Output of a DFT surrogate for real and hypothetical materials (not calculations)

We ran ML-r2SCAN+rVV10 with HSE06 band edges on ScAl₃ (110) deposited on SrMg₂Sb₂ (10-11) (remark: this method failed a lab check) and found that its electron barrier is 0.5 eV.
When a substitutional Fe impurity at the Pb site (Fe_Pb) in Pb₄GeSiS₈ in Pmc2₁, orthorhombic is calculated with an ML model of the study of a defect (r2SCAN+rVV10, against HSE06's band edges, with one trapped carrier's self-interaction removed) (remark: further charges may be stable), the defect's formation energy in mid-gap, under the growth that favours it is 0.9 eV.